ML estimates for real and hypothetical materials (not calculations).

Calculations on amorphous 65.1Nb2O5·18.3Ga2O3·16.5TiO2 with ML-r2SCAN+rVV10 (remark: a learned potential made the glass) yield a formation energy of -2.74 eV per atom.

With ML-r2SCAN+rVV10, we obtain for amorphous 95.8ZrO2·4.2Al2O3 (remark: a learned potential made the glass) a formation energy of -3.63 eV per atom.

With ML-r2SCAN+rVV10, we obtain for amorphous 47.8MgO·43.5HfO2·8.7Nb2O5 (remark: a learned potential made the glass) a formation energy of -3.29 eV per atom.

Calculations on a-Si0.6B0.32Y0.08O0.491N0.873 with ML-r2SCAN+rVV10 (remark: a learned potential made the glass) yield a formation energy of -1.68 eV per atom.

With ML-r2SCAN+rVV10, we obtain for amorphous Si39Zn32B29 oxide (remark: a learned potential made the glass) a formation energy of -2.47 eV per atom.

Calculations on Co48Fe44B8 amorphous alloy with ML-DFT-r2SCAN (remark: a learned potential made the glass) yield a formation energy of 0.06 eV per atom.

Calculations on a-Al0.53Si0.47O0.998N0.491 with ML-r2SCAN+rVV10 (remark: a learned potential made the glass) yield a formation energy of -2.40 eV per atom.

With ML-r2SCAN+rVV10, we obtain for a-Ti37Sn22Se41 (remark: a learned potential made the glass) a formation energy of -0.67 eV per atom.

With ML-r2SCAN+rVV10, we obtain for amorphous Ag33In32Mg28Sn7 oxide (remark: a learned potential made the glass) a formation energy of -1.72 eV per atom.

Calculations on amorphous Si93H7 at 3.156 g/cm³ with ML-r2SCAN+rVV10 (remark: a learned potential made the glass) yield a formation energy of 0.29 eV per atom.

Calculations on amorphous Ca oxide with ML-r2SCAN+rVV10 (remark: a learned potential made the glass) yield a formation energy of -2.93 eV per atom.

With ML-DFT-r2SCAN, we obtain for Ta40Ti39B21 amorphous alloy (remark: a learned potential made the glass) a formation energy of -0.10 eV per atom.

Calculations on amorphous In60Al18Sn16Ga6 oxide with ML-r2SCAN+rVV10 (remark: a learned potential made the glass) yield a formation energy of -2.04 eV per atom.

With ML-DFT-r2SCAN, we obtain for amorphous Zr58La27Ti15 (remark: a learned potential made the glass) a formation energy of 0.18 eV per atom.

Calculations on amorphous 39.1Al2O3·33.1SiO2·11.3Y2O3·16.5GeO2 with ML-r2SCAN+rVV10 (remark: a learned potential made the glass) yield a formation energy of -3.07 eV per atom.

With ML-r2SCAN+rVV10, we obtain for amorphous La55Si31Al14 oxide (remark: a learned potential made the glass) a formation energy of -3.51 eV per atom.

Calculations on a-La0.92Y0.08O0.371N0.753 with ML-r2SCAN+rVV10 (remark: a learned potential made the glass) yield a formation energy of -2.13 eV per atom.

With ML-r2SCAN+rVV10, we obtain for amorphous 43.2La2O3·36.9Y2O3·19.8ZrO2 (remark: a learned potential made the glass) a formation energy of -3.74 eV per atom.

With ML-r2SCAN+rVV10, we obtain for amorphous Ge44Si27Ti19Nb10 oxide (remark: a learned potential made the glass) a formation energy of -2.44 eV per atom.

With ML-r2SCAN+rVV10, we obtain for amorphous Sb69Sc21W10 oxide (remark: a learned potential made the glass) a formation energy of -1.95 eV per atom.

With ML-r2SCAN+rVV10, we obtain for amorphous S90B10 oxide (remark: a learned potential made the glass) a formation energy of -1.72 eV per atom.

With ML-r2SCAN+rVV10, we obtain for amorphous Sb46In12Te24Se18 (remark: a learned potential made the glass) a formation energy of -0.09 eV per atom.

Calculations on amorphous 53.4P2O5·16.1Y2O3·30.5SiO2 with ML-r2SCAN+rVV10 (remark: a learned potential made the glass) yield a formation energy of -2.75 eV per atom.

Calculations on amorphous Hf52N48 oxide with ML-r2SCAN+rVV10 (remark: a learned potential made the glass) yield a formation energy of -2.64 eV per atom.